Estimated by a model fitted to DFT

Within surrogate r²SCAN+rVV10, Tl(0001) on LaGaO3(120) (orthorhombic perovskite structure) (remark: this method failed a lab check: a work of adhesion's change between two substrates) is found to have a work of interfacial separation per unit area of 0.65 J/m².
Within surrogate r²SCAN+rVV10, P-3m1 CaCd2P2(10-11) on I-42d MgGeAs2(110) is found to have an interface separation energy of 0.56 J/m².
monoclinic Bi2O3(010) with a hexagonal SrAg5(10-10) overlayer was studied in surrogate r²SCAN+rVV10 (remark: this method failed a lab check: work of separation), where its interface separation energy equals 0.98 J/m².
Within surrogate r²SCAN+rVV10, I4/mmm In(101) on P63/mmc K3P(10-10) (remark: this method failed a lab check: work of separation) is found to have an interface separation energy of 0.66 J/m².
tetragonal BaHfN2(001) with a rock-salt ThSe(100) overlayer was studied in surrogate r²SCAN+rVV10 (remark: this method failed a lab check: work of separation), where its interface separation energy equals 1.21 J/m².
Within surrogate r²SCAN+rVV10, P63/mmc V2AlC(0001) on P42/nmc HfO2(100) (remark: this method failed a lab check: work of separation) is found to have an interface separation energy of 2.39 J/m².
Within surrogate r²SCAN+rVV10, P-3m1 HfTe2(0001) on Pnma BeAl2O4(100) (remark: this method failed a lab check: work of separation) is found to have an interface separation energy of 0.47 J/m².
hexagonal FeSn(20-21) with a tetragonal Mo3B2(100) overlayer was studied in surrogate r²SCAN+rVV10, where its interface separation energy equals 3.33 J/m².
Within surrogate r²SCAN+rVV10, Pm-3m SrTl(111) on P63/mmc Tc(0001) is found to have an interface separation energy of 2.3 J/m².
Within surrogate r²SCAN+rVV10, orthorhombic PtSi(011) with a hexagonal Zr(10-11) overlayer is found to have an interface separation energy of 4.07 J/m².
orthorhombic SrCaSi(001) with a monoclinic Ta2O5(100) overlayer was studied in surrogate r²SCAN+rVV10, where its interface separation energy equals 1.15 J/m².
fluorite-type HgF2(110) with a L12 VRh3(100) overlayer was studied in surrogate r²SCAN+rVV10 (remark: this method failed a lab check: work of separation), where its interface separation energy equals 3.19 J/m².